ML-r2SCAN+rVV10 shifted to the HSE06 gap gives tetragonal MgGaAt$_5$ in I$\bar{4}$ a lowest photon energy with direct absorption coefficient α$_{dir}$ ≥ 10 μm⁻¹ of 2.9 eV.
ML-r2SCAN shifted to the HSE06 gap gives monoclinic SrLa$_3$GaH$_{14}$ in P2$_1$ a lowest photon energy with direct absorption coefficient α$_{dir}$ ≥ 10 μm⁻¹ of 3.9 eV.
ML-r2SCAN+rVV10 shifted to the HSE06 gap gives monoclinic Rb$_{10}$NaLiAs$_4$ in C2 a lowest photon energy with direct absorption coefficient α$_{dir}$ ≥ 10 μm⁻¹ of 1.9 eV.
ML-r2SCAN+U shifted to the HSE06 gap predicts that MgZnIn12W2O24 in P-1 has a lowest photon energy with direct absorption coefficient α$_{dir}$ ≥ 10 μm⁻¹ of 3.4 eV.
ML-r2SCAN+rVV10 shifted to the HSE06 gap gives trigonal ScCsHgF$_6$ in P3m1 a lowest photon energy with direct absorption coefficient α$_{dir}$ ≥ 10 μm⁻¹ of 6.4 eV.
ML-r2SCAN shifted to the HSE06 gap gives YIn2N3 in R3m a lowest photon energy with direct absorption coefficient α$_{dir}$ ≥ 10 μm⁻¹ of 2.8 eV.
ML-r2SCAN+rVV10 shifted to the HSE06 gap predicts that C6Li8GdNO9S in P-1 has a lowest photon energy with direct absorption coefficient α$_{dir}$ ≥ 10 μm⁻¹ of 4.9 eV.
ML-r2SCAN shifted to the HSE06 gap predicts that trigonal KLi$_3$(SeO$_3$)$_2$ in P$\bar{3}$ has a lowest photon energy with direct absorption coefficient α$_{dir}$ ≥ 10 μm⁻¹ of 6.2 eV.
ML-r2SCAN+rVV10 shifted to the HSE06 gap predicts that trigonal Bi$_2$Sr$_2$Se$_5$ in P$\bar{3}$m1 has a lowest photon energy with direct absorption coefficient α$_{dir}$ ≥ 10 μm⁻¹ of 2.4 eV.
ML-r2SCAN+rVV10 shifted to the HSE06 gap predicts that triclinic C$_{12}$H$_9$CdCl$_2$N$_3$ in P$\bar{1}$ has a lowest photon energy with direct absorption coefficient α$_{dir}$ ≥ 10 μm⁻¹ of 3.9 eV.
ML-r2SCAN+rVV10 shifted to the HSE06 gap gives rhombohedral ReF$_3$ in R$\bar{3}$m a lowest photon energy with direct absorption coefficient α$_{dir}$ ≥ 10 μm⁻¹ of 1.9 eV.
ML-r2SCAN+rVV10 shifted to the HSE06 gap gives AgF9Mn in I4/m, tetragonal a lowest photon energy with direct absorption coefficient α$_{dir}$ ≥ 10 μm⁻¹ of 3.1 eV.
ML-r2SCAN shifted to the HSE06 gap predicts that orthorhombic AgGaHfS$_4$ in Imma has a lowest photon energy with direct absorption coefficient α$_{dir}$ ≥ 10 μm⁻¹ of 2.6 eV.
ML-r2SCAN+rVV10 shifted to the HSE06 gap gives LiAgGe2Cl6 in R3 a lowest photon energy with direct absorption coefficient α$_{dir}$ ≥ 10 μm⁻¹ of 4.7 eV.
ML-r2SCAN shifted to the HSE06 gap predicts that orthorhombic In$_2$TeS$_6$ in Pnnm has a lowest photon energy with direct absorption coefficient α$_{dir}$ ≥ 10 μm⁻¹ of 2.4 eV.
ML-r2SCAN shifted to the HSE06 gap+SOC gives monoclinic CaCdBr$_4$ in C2/c a lowest photon energy with direct absorption coefficient α$_{dir}$ ≥ 10 μm⁻¹ of 4.8 eV.
ML-r2SCAN shifted to the HSE06 gap gives hexagonal CaPtO$_3$ in P6$_3$mc a lowest photon energy with direct absorption coefficient α$_{dir}$ ≥ 10 μm⁻¹ of 4.5 eV.
ML-r2SCAN shifted to the HSE06 gap gives monoclinic K$_2$Ba$_2$SrAl$_4$F$_{20}$ in P2$_1$/c a lowest photon energy with direct absorption coefficient α$_{dir}$ ≥ 10 μm⁻¹ of 10.5 eV.
ML-r2SCAN+rVV10 shifted to the HSE06 gap gives C5H5Br2O3 in Pbcn a lowest photon energy with direct absorption coefficient α$_{dir}$ ≥ 10 μm⁻¹ of 4.8 eV.
ML-r2SCAN shifted to the HSE06 gap gives CsNa2AlO3 in C2/m a lowest photon energy with direct absorption coefficient α$_{dir}$ ≥ 10 μm⁻¹ of 6.1 eV.
ML-r2SCAN+rVV10 shifted to the HSE06 gap gives K3Cu3As2 in R-3m a lowest photon energy with direct absorption coefficient α$_{dir}$ ≥ 10 μm⁻¹ of 2.5 eV.
ML-r2SCAN+rVV10 shifted to the HSE06 gap gives tetragonal Cs$_2$KSr$_2$Cl$_7$ in I4/mmm a lowest photon energy with direct absorption coefficient α$_{dir}$ ≥ 10 μm⁻¹ of 7.1 eV.
ML-r2SCAN shifted to the HSE06 gap predicts that triclinic GdHfGaGeO$_7$ in P$\bar{1}$ has a lowest photon energy with direct absorption coefficient α$_{dir}$ ≥ 10 μm⁻¹ of 6.4 eV.
ML-r2SCAN shifted to the HSE06 gap predicts that trigonal BaPaTaO$_6$ in P312 has a lowest photon energy with direct absorption coefficient α$_{dir}$ ≥ 10 μm⁻¹ of 5.9 eV.